{"compound": "La6V2As2Se3S3", "space_group": "C2/c", "system": "S and Se on each other's sites, charge: 0", "method": "ML-r²SCAN+rVV10", "energy to exchange two nearby atoms [eV]": 0.13}
{"compound": "NaCsTe", "space_group": "No. 62", "method": "ML-r²SCAN and r²SCAN+rVV10", "static permittivity": 8.0}
{"compound": "melt-quenched amorphous 71SiO2–23.9La2O3–5.2Al2O3 (mol%)", "method": "ML-DFT-HSE06", "remark": "a learned potential made the glass", "estimated gap with tail states [eV]": 5.77}
{"compound": "Al (111) contact to 1L-SnS2", "method": "ML-r²SCAN+rVV10 with HSE06 band edges", "remark": "this method failed a lab check", "electron barrier [eV]": 0.88}